Learned estimates of DFT results for possibly hypothetical materials (not calculations)

Zr6BBi2 (P-62m)
functional: ML-r²SCAN
bulk modulus B: 113 GPa

Na2O4TiZn (Pc)
functional: ML-r²SCAN
bulk modulus B: 72 GPa

Ba2IrOsRhSb3 (Cm)
functional: ML-r²SCAN
bulk modulus B: 72 GPa

Cs2HfS3 (I-42d)
functional: ML-r²SCAN
bulk modulus B: 21.3 GPa